Learned estimates of DFT results for known or invented materials

crystal  theory  remark  density [g/cm³]
amorphous In47W36Sn17 oxide  ML-r²SCAN+rVV10  a learned potential made the glass  6.7
amorphous B72Sn28 oxide  ML-r²SCAN+rVV10  a learned potential made the glass  3.4
non-crystalline Hf0.63Sr0.37O0.81N0.54  ML-r²SCAN+rVV10  a learned potential made the glass  7.6
non-crystalline Te66As25Ge9  ML-r²SCAN+rVV10  a learned potential made the glass  5.4